Neural-network predictions for possibly hypothetical materials (not first-principles results)

| Crystal | Symmetry | Case | Functional | Remark | Result |
|---|---|---|---|---|---|
| amorphous Sb30Te56Se14 | - | - | ML-r2SCAN+rVV10 | a learned potential made the glass | Young's modulus 20.6 GPa |
| HgScSbTe | R3m | (10-11) surface | ML-r2SCAN+rVV10 | - | surface energy 0.52 J/m² |
| Ca4Al2Sb2Se3 | P63/mmc | - | ML-DFT-r2SCAN | - | bulk modulus 50.1 GPa |
| Ba₃SrSb₂S₉ | R3, No. 146 | - | ML-DFT-r2SCAN | - | electron effective mass 1.42 electron masses |
| Mn₃BeB₁₆ | P2/m, No. 10 | (101̄) slab | ML-DFT-r2SCAN | - | surface energy 2.38 J/m² |
| BaGe₂N₄ | P6₃22, No. 182 | (213̄0) slab, from the bulk band edges | ML-DFT-HSE06 | - | ionization energy 5.22 eV |
| TiRh₃/CdTe (001) Schottky junction | - | - | ML-r2SCAN with HSE06 band edges | this method failed a lab check | electron barrier 0.57 eV |
| CoGeS₃ | P4₂/mnm, No. 136 | S(Co) | ML-DFT-HSE06 | further charges may be stable | transition level above valence band (+1/0) 0.58 eV |
| NiPt2Pd4 | I4/mmm | - | ML-DFT-r2SCAN | - | predicted band gap 0.00 eV |
| strontium diphosphate (Sr₂P₂O₇) | C2/m, No. 12 | - | ML-DFT-HSE06 | - | electronic permittivity 2.46 |
| Sc₄SnBiSe₂ | P2/m, No. 10 | - | ML-r2SCAN+rVV10 | - | plasma frequency 3.40 eV |
| K10AtIBr8 | R3m | - | ML-r2SCAN+rVV10 | - | hole mass 2.92 m_e |
| CuIn5Se4S4 | P-42m | - | ML-r2SCAN and r2SCAN+rVV10 | - | electronic permittivity 7.27 |
| cubic GeTe (100) covered by tetragonal AgLaOS (102) | - | - | ML-r2SCAN+rVV10 with HSE06 band edges | - | valence offset (film less substrate) -1.53 eV |
| amorphous S29Si29Se42 | - | - | ML-DFT-r2SCAN | a learned potential made the glass | static dielectric constant 5.30 |
| CsAgCdCl₄ | P2₁/m, No. 11 | - | ML-r2SCAN+rVV10 | - | hole mass 2.24 m_e |
| Sr5Al2In5O8 | C2 | - | ML-DFT-r2SCAN | - | mean linear thermal expansion at 300 K 12.4 ppm/K |
| TlMo₄S₈ | P3, No. 143 | - | ML-DFT-r2SCAN | - | formation energy -0.86 eV per atom |
| AgTiF₆ | P1̄, No. 2 | (111) slab | ML-DFT-r2SCAN | - | ionization energy 8.98 eV |
| Li₂Mn₂MoP₃O₁₅ | P1̄, No. 2 | - | ML-HSE06, on the structure from r2SCAN | - | electronic permittivity 3.60 |
| ZrTa₉GaBRu₆ | P2/m, No. 10 | - | ML-DFT-r2SCAN | - | shear modulus 101 GPa |
| BaHo₂NiO₅ | P1, No. 1 | (101̄) slab, from the bulk band edges | ML-DFT-r2SCAN | 4f levels left out | ionization energy 3.79 eV |
| Bi₆TeO₁₂ | R3̄, No. 148 | (0001) slab | ML-DFT-r2SCAN | - | surface energy 0.35 J/m² |
| Sr₃₀CdCaO₃₂ | P4/mmm, No. 123 | - | ML-DFT-HSE06 | - | electronic permittivity 3.31 |